- BeZnMgO3 (space group No. 36): ML-r²SCAN and HSE06 electronic dielectric constant 3.11
- Cr(100) contact to 1L SnSe2: ML-r²SCAN+rVV10 with HSE06 band edges (remark: this method failed a lab check) electron Schottky barrier 0.36 eV
- CuNaKP2O7 (space group No. 14): ML-r²SCAN electron effective mass m* 26.1 m0
- PtNi3Se8 (space group No. 166): ML-r²SCAN+rVV10 E_f -0.36 eV/atom
- Ca2Cu4Rh3 (space group Cmce): ML-r²SCAN estimated bandgap energy 0.00 eV
- Mo5Cu2Zn3Sr10O30 (001) (space group No. 81): an ML model of the study of adsorption in HSE06+D4 (starting from r²SCAN's structures) ΔE_S* (HSE06+D4) 0.16 eV
- GaP0.5Sb0.5/AlAs0.1875P0.8125 on AlP(001): ML-HSE06 + SOC (remark: this method failed a lab check) barrier height for holes going from the first layer to the second layer 1.57 eV
- InGaO3(10-12) covered by PtF4(010): ML-r²SCAN+rVV10 (remark: this method failed a lab check) ideal work of separation (W_sep) 1.43 J/m^2
- β-(Al0.125Ga0.875)2O3/β-(In0.25Ga0.75)2O3 interface, strained to β-In0.25Ga1.75O3 (−201): an ML model of a dielectric-dependent hybrid + SOC (remark: this method failed a lab check) barrier height for holes going from the first layer to the second layer -0.21 eV
- AlPSb (Sb content 56.25%)/In0.4375Al0.5625As0.375P0.625 interface, strained to GaAs (001): ML-HSE06 + SOC (remark: this method failed a lab check) barrier height for holes going from the first layer to the second layer 0.72 eV
- TaHfScSr3O9 (10-10) (space group No. 158): ML-r²SCAN E_surf 1.38 J/m^2
- NbPd3/3C-SiC(001) interface: ML-r²SCAN γ_int 1.23 J/m^2
- amorphous Zn82Ag15Al3 oxide: ML-r²SCAN (remark: a learned potential made the glass) zero-frequency dielectric constant 12.8
- amorphous SiO2/HfO2 with a mixed-oxide dipole layer (50% Ce, 50% Tm): ML-r²SCAN (remark: a learned potential made the glass; this method failed a lab check; the HfO2 is largely crystalline) ΔV_th -0.381 V
- Pt(111) contact to 1L HfSe2: ML-r²SCAN+rVV10 unrelaxed work of adhesion 1.07 J/m^2
- Al3InTh5 (space group No. 193): ML-r²SCAN estimated bandgap energy 0.00 eV
- ZnNdPO (space group No. 7), T = 300 K: ML-r²SCAN lattice thermal conductivity κ_pure of isotopically pure material 6.4 W/(m·K)
- Rb2CoO3 (space group Cmce), at 300 K: ML-r²SCAN+U lattice thermal conductivity κ_pure of isotopically pure material 1.41 W/(m·K)
- TiNb31Ge15B (space group No. 1): ML-r²SCAN modulus of rigidity (G) 101 GPa
- As solute in Cu at 750 K: ML-r²SCAN free energy of grain boundary segregation -0.59 eV
- InAsP (P content 31.25%)/MgS0.5Se0.25Te0.25 interface, strained to InP (001): ML-HSE06 + SOC (remark: this method failed a lab check) barrier height for holes going from the first layer to the second layer 1.17 eV
- TeO3 (space group No. 217): ML-r²SCAN estimated bandgap energy 1.83 eV
- CaMg2Zn2La2 (space group R-3m): ML-r²SCAN plasma energy 2.64 eV
- AlRuFeTa (space group No. 216), T = 300 K: ML-r²SCAN lattice thermal conductivity κ_pure of isotopically pure material 36 W/(m·K)